Machine-learning estimates, not calculations

estimated r2SCAN+rVV10 predicts that P-6m2 MoP(10-11) on Fm-3m YP(100) has a work of separation of 1.8 J/m². estimated r2SCAN+rVV10 predicts that Nb<sub>3</sub>Pt(110) on a LaPb<sub>3</sub>(100) substrate has a work of separation of 2.6 J/m².